Estimated by a model fitted to DFT

[estimated r²SCAN+rVV10] Te2SO7(110) (Pmn21) on a Mg2PN3(100) (Cmc21) substrate: work of separation = 1.18 J m⁻²
[estimated r²SCAN+rVV10] zinc(0001)/yttrium monosilicide (010) interface (remark: this method has passed no lab check, and failed one on pairs that react): work of separation = 1.86 J m⁻²
[estimated r²SCAN+rVV10] I-42d CuGaSe2(110) on Fddd Sc2Se3(001): work of separation = 1.04 J m⁻²
[estimated r²SCAN+rVV10] niobium phosphide (001) (I41md) on a Ca4Sb2O(001) (I4/mmm) substrate (remark: this method failed a lab check: work of separation): work of separation = 1.88 J m⁻²
[estimated r²SCAN+rVV10] VNi3(001) (I4/mmm) on a rubidium oxide (111) (Fm-3m) substrate (remark: this method failed a lab check: work of separation): work of separation = 0.59 J m⁻²
[estimated r²SCAN+rVV10] pentaniobium trisilicide (101) (I4/mcm) on a copper monotelluride (001) (Pmmn) substrate: work of separation = 1.53 J m⁻²
[estimated r²SCAN+rVV10] niobium digermanide (10-10) (P6222) on a ditantalum nitride (10-10) (P-31m) substrate: work of separation = 3.74 J m⁻²
[estimated r²SCAN+rVV10] strontium peroxide (001) (I4/mmm) on a carbon(110) (Fd-3m) substrate: work of separation = 0.52 J m⁻²
[estimated r²SCAN+rVV10] nickel carbide (01-12) (R-3c) on a Na2PtO2(011) (Immm) substrate (remark: this method failed a lab check: work of separation): work of separation = 1.28 J m⁻²
[estimated r²SCAN+rVV10] gold(111) (Fm-3m) on a barium hexafluorotitanate (11-20) (R-3m) substrate (remark: this method failed a lab check: work of separation): work of separation = 0.32 J m⁻²
[estimated r²SCAN+rVV10] SrPd2(110) (Fd-3m) on a RbNdO2(10-14) (R-3m) substrate (remark: this method failed a lab check: work of separation): work of separation = 1.04 J m⁻²
[estimated r²SCAN+rVV10] Fd-3m C(100) on Ama2 Sr2SnS4(100): work of separation = 0.74 J m⁻²
[estimated r²SCAN+rVV10] GaO2H(100) (Pnma) on a cesium fluoride (100) (Fm-3m) substrate: work of separation = 0.29 J m⁻²
[estimated r²SCAN+rVV10] tungsten carbide (10-10) (P-6m2) on an yttrium monoselenide (100) (Fm-3m) substrate: work of separation = 2.64 J m⁻²
[estimated r²SCAN+rVV10] I41md NbP(001) on Pm-3n W(100): work of separation = 4.85 J m⁻²
[estimated r²SCAN+rVV10] PdHg(101) (P4/mmm) on a dicalcium silicide (100) (Pnma) substrate (remark: this method failed a lab check: work of separation): work of separation = 1.44 J m⁻²